Surrogate-model predictions

ML-predicted r2SCAN+rVV10 predicts that Fm-3m LaBi(100) on top of Pm-3m FeCo(110) has a work of separation of 2.1 J/m².
ML-predicted r2SCAN+rVV10 gives P4/mmm TiAl(110) on top of P6<sub>3</sub>/mmc Al<sub>5</sub>C<sub>3</sub>N(0001) (remark: this method failed a lab check: work of separation) a work of separation of 1.7 J/m².
ML-predicted r2SCAN+rVV10 gives Fm-3m Au(100) on top of Immm CsO(011) (remark: this method failed a lab check: work of separation) a work of separation of 0.5 J/m².
ML-predicted r2SCAN+rVV10 predicts that P6/mmm LaGa<sub>2</sub>(10-12) on top of P2<sub>1</sub>/m ZrTe<sub>3</sub>(001) has a work of separation of 1.3 J/m².
ML-predicted r2SCAN+rVV10 gives Fm-3m Pd(100) on top of Fd-3m LaRu<sub>2</sub>(100) a work of separation of 4 J/m².
ML-predicted r2SCAN+rVV10 predicts that Pnma HfSi(210) on P2/c YTaO4(001) (remark: this method failed a lab check: work of separation) has a work of separation of 1.7 J/m².
ML-predicted r2SCAN+rVV10 predicts that Pnma BaCO<sub>3</sub>(001) on top of Fm-3m LiBr(110) has a work of separation of 0.6 J/m².
ML-predicted r2SCAN+rVV10 gives P63/mmc Hf(10-11) on Fm-3m TiC(100) a work of separation of 3.9 J/m².
ML-predicted r2SCAN+rVV10 gives Cmcm ScSi(010) on top of Pm-3m NdHg(110) a work of separation of 1.8 J/m².
ML-predicted r2SCAN+rVV10 gives I4/mmm TiGa<sub>3</sub>(001) on top of Pnma Ru<sub>2</sub>Si(010) a work of separation of 4.2 J/m².
ML-predicted r2SCAN+rVV10 predicts that Pm-3m LaPb<sub>3</sub>(100) on top of I-42d SiO<sub>2</sub>(100) (remark: this method failed a lab check: work of separation) has a work of separation of 1.9 J/m².
ML-predicted r2SCAN+rVV10 gives Pb(111) on CdF<sub>2</sub>(111) (remark: this method failed a lab check: a work of adhesion's change between two substrates) a work of separation of 0.6 J/m².
ML-predicted r2SCAN+rVV10 gives P-3m1 Ni<sub>2</sub>In<sub>3</sub>(0001) on top of Pnma YCuS<sub>2</sub>(001) (remark: this method failed a lab check: work of separation) a work of separation of 0.8 J/m².
ML-predicted r2SCAN+rVV10 gives Im-3m W(110) on top of I4/mmm TiH<sub>2</sub>(112) a work of separation of 3.3 J/m².
ML-predicted r2SCAN+rVV10 predicts that Pb(111) on rutile-type SiO<sub>2</sub>(100) (remark: this method failed a lab check: a work of adhesion's change between two substrates) has a work of separation of 0.4 J/m².
ML-predicted r2SCAN+rVV10 gives F-43m GaP(100) on top of I-4 ZnGa<sub>2</sub>Se<sub>4</sub>(100) a work of separation of 0.7 J/m².
ML-predicted r2SCAN+rVV10 gives Imm2 Cu2GeTe3(121) on P4/mmm MnPt(101) a work of separation of 1.6 J/m².
ML-predicted r2SCAN+rVV10 predicts that TiN(001) on Si-terminated La<sub>2</sub>SiO<sub>5</sub>(010) (remark: this method failed a lab check: a work of adhesion's change between two substrates) has a work of separation of 1.1 J/m².
ML-predicted r2SCAN+rVV10 gives P4/mmm TiAl(110) on I4/mcm TiSb2(110) a work of separation of 2.1 J/m².
ML-predicted r2SCAN+rVV10 predicts that F-43m ZnTe(100) on Ibam SiSe2(010) has a work of separation of 0.4 J/m².
ML-predicted r2SCAN+rVV10 predicts that P6<sub>3</sub>/mmc Nb<sub>4</sub>AlC<sub>3</sub>(0001) on top of I4/mmm MoSi<sub>2</sub>(101) has a work of separation of 4.3 J/m².
ML-predicted r2SCAN+rVV10 predicts that Pm-3m CuAu3(111) on P6/mmm BaAg5(0001) has a work of separation of 2.3 J/m².
ML-predicted r2SCAN+rVV10 gives R-3m PdCoO<sub>2</sub>(0001) on top of Pm-3m YPd<sub>3</sub>(111) a work of separation of 4.2 J/m².
ML-predicted r2SCAN+rVV10 predicts that I-42d SiO<sub>2</sub>(110) on top of P4<sub>2</sub>/nmc ZrO<sub>2</sub>(001) has a work of separation of 2.8 J/m².
ML-predicted r2SCAN+rVV10 predicts that P6<sub>3</sub>mc Ru<sub>7</sub>B<sub>3</sub>(10-10) on top of P6<sub>3</sub>mc MgTe(10-10) (remark: this method failed a lab check: work of separation) has a work of separation of 2 J/m².
ML-predicted r2SCAN+rVV10 gives P4<sub>2</sub>/mnm Ti<sub>2</sub>N(110) on top of P6<sub>3</sub>/mmc NbSe<sub>2</sub>(0001) a work of separation of 3 J/m².
ML-predicted r2SCAN+rVV10 gives Fm-3m Au(100) on top of P6/mmm LaZn<sub>5</sub>(0001) a work of separation of 3 J/m².
ML-predicted r2SCAN+rVV10 gives Pt<sub>3</sub>Sn(111) on NaCl(001) (remark: this method failed a lab check: a work of adhesion's change between two substrates) a work of separation of 0.4 J/m².
ML-predicted r2SCAN+rVV10 predicts that P6<sub>3</sub>/mmc Cr<sub>2</sub>AlC(0001) on top of Fd-3m HfW<sub>2</sub>(100) has a work of separation of 5.1 J/m².
ML-predicted r2SCAN+rVV10 predicts that I4<sub>1</sub>md TaAs(001) on top of Pnma CaTiO<sub>3</sub>(100) (remark: this method failed a lab check: work of separation) has a work of separation of 1.6 J/m².
ML-predicted r2SCAN+rVV10 predicts that Fm-3m ScSe(100) on top of Cmce BaSiN<sub>2</sub>(010) (remark: this method failed a lab check: work of separation) has a work of separation of 0.4 J/m².
ML-predicted r2SCAN+rVV10 predicts that P2<sub>1</sub>3 RhSi(110) on top of Pnnm RuSb<sub>2</sub>(110) (remark: this method failed a lab check: work of separation) has a work of separation of 1.8 J/m².